Estimates, from a fitted model

# ML-estimated hardness [gigapascals]; ML-estimated formation enthalpy [eV per atom]
NiW$_{9}$ = 10.0, 0.04
Ge$_{2}$BTe = 4.04, -0.05
Y$_{0.11}$Ti$_{0.89}$O$_{1.926}$ = 9.6, -3.4
Ba2Cu3O5 = 4.83, -1.7
Rh$_{0.99}$Nb$_{0.01}$ = 1.02, -0.01
Ta$_{0.68}$Cr$_{0.32}$C = 23.8, -0.55
FeS$_{3}$ = 4.87, -0.44
Ti$_{0.42}$Nb$_{0.58}$C = 32.3, -0.9
Mn3ZnRh4 = 4.75, -0.42
Mg$_{3}$BPt$_{18}$ = 3.39, -0.32
MgSi = 4.90, -0.10
La$_{5}$Ir$_{2}$ = 2.26, -0.58
Cs$_{3}$K$_{2}$ZrF$_{9}$ = 1.12, -3.5
PS$_{2}$ = 1.01, -0.31
Nb2In0.25Sn0.75C = 3.68, -0.49
Mn$_{2}$AlC = 7.0, -0.20
Sn$_{3}$V$_{5}$ = 4.48, -0.18
PtS$_{3}$ = 3.23, -0.31
Ta$_{0.91}$V$_{0.09}$C = 33.5, -0.71
Cr$_{5}$N$_{6}$ = 22.2, -0.62
K$_{2}$B$_{2}$Pt = 3.35, -0.19
Cr2SnC = 2.55, -0.08
CLu$_{2}$Si = 7.2, -0.74
SrPRh = 4.49, -1.1
Sn$_{2}$SIn = 1.34, -0.35
Ti$_{0.87}$W$_{0.13}$C = 32.1, -0.9
La$_{1.8}$Sr$_{0.3}$Cu$_{1.7}$Mo$_{0.2}$O$_{6}$ = 7.4, -2.5
NdHo$_{2}$VS$_{7}$ = 3.92, -1.9
Sc$_{3}$Ge$_{2}$ = 7.2, -1.0
HfNbMoVZr = 4.45, -0.13
Zr$_{0.42}$Ta$_{0.58}$B$_{2}$ = 22.1, -0.9
Hg$_{9}$W$_{2}$Cl$_{10}$O$_{10}$ = 0.96, -1.0